CaSn(CO₃)₂ (No. 148), at 300 K
functional: ML-r2SCAN
90% quantile of the κL-weighted phonon frequency distribution: 201 1/cm

Ag₂MnGeTe₂S₂ (No. 5)
functional: ML-r2SCAN+rVV10
largest gap in the phonon spectrum: 52 1/cm